Estimates for ideal, clean interfaces

Formula; Functional; Remark; Ideal work of separation [J/m²]
P-6m2 TaN(10-10) on Cmcm NiB(110); surrogate r2SCAN+rVV10; -; 2.13
bcc Ta(100)/trirutile MgTa2O6(100); surrogate r2SCAN+rVV10; this method failed a lab check: work of separation; 2.06